Machine-learned estimates follow: all values approximate what the named method would give, and none is a calculation or measurement. Some random noise has been added.

Question: For Sr (fcc) on Si (110) with an interstitial aluminum atom at the interface (remark: an idealized interface), what is the segregation energy (negative when the best interface site is more stable than a site inside the semiconductor) in ML-r²SCAN? Answer: about -2.68 eV.
As for the (O_i–Si_O) defect complex in cuprite (red copper oxide), the pairing energy (neutral defects, positive means attraction) with ML-HSE06 comes out at about 1.4 eV.
Our ML-r²SCAN estimate of the minimum segregation energy (interface minus semiconductor interior, at the most favourable site) for aluminum at an interstitial site at the Si (111) face beneath a layer of V4As3 (relaxed from COD 1527137) (remark: an idealized interface) is about -1.84 eV.
If ML-HSE06 is used for a complex of cadmium at a substitutional site and scandium at a substitutional site in diamond cubic silicon (Fd-3m, no. 227), the resulting pairing energy for neutral defects (positive = bound) is 1.5 eV.
The entry for the ruthenium–platinum complex (Ru_i–Pt_Ge) in zinc blende SiGe (F-43m, alloy with ordered site occupancy) records the ML-HSE06 E_bind (neutral pair from neutral constituents, energy released on pairing) as about 1.4 eV.
The segregation energy (energy change on moving the dopant from inside the semiconductor to its most stable interface site) obtained with ML-r²SCAN for substitutional sulfur on the Si site at the buried interface of Os (hcp)-covered Si (001) (remark: an idealized interface) is about -2.2 eV.
For a system consisting of single-layer WSe2 with the chlorine-on-Se substitution sitting right next to one hydrogen atom adsorbed on the sheet, the ML-HSE06 pair binding strength (energy by which the neutral pair lies below its separate neutral constituents) is -0.2 eV.
The ML-HSE06 prediction for the E_bind for neutral defects (positive = bound) of the (N_i–V_Te) defect complex in zinc-blende CdTe is 3.3 eV.
The entry for the Ru (0001)/zircon-type YVO4 (100) boundary decorated with 0.86 ML of fluorine (remark: not checked against measurements) records the ML-r²SCAN relaxed adhesion energy (work per area to split the interface, minimized over which surface keeps the impurity) as 0.1 J/m2.
The entry for Zn_Al-As_N in wurtzite AlN (P63mc) records the ML-HSE06 pairing energy (positive means attraction) for neutral defects as 1.7 eV.
Entry for a substitutional magnesium atom sitting between the In film and the Si (110) surface (remark: an idealized interface): ML-r²SCAN segregation energy (energy change on moving the dopant from inside the semiconductor to its most stable interface site) = -1.68 eV.
For the binding energy (positive if they attract) (between neutral defects) for a substitutional platinum dopant complexed with interstitial gold (Pt<sub>C</sub>–Au<sub>i</sub>) in diamond (C), the ML-HSE06 value is 0.30 eV.
The ML-HSE06 complex binding energy (neutral defects, energy cost of separating the pair) for the Mn-Y pair (MnGe–YGe) in Ge is about 1.6 eV.
The energy of segregation (dopant at the optimal interface site minus dopant in the semiconductor) that ML-r²SCAN assigns to sulfur substituting for Si at the interface between Ga and SiGe (001) (remark: an idealized interface) is about -2.1 eV.
At the ML-HSE06 level, the association energy (positive if bound) for neutral pair from neutral constituents for Sr on Ca's site next to interstitial Au in CaF2 (Fm-3m) is 1.09 eV.
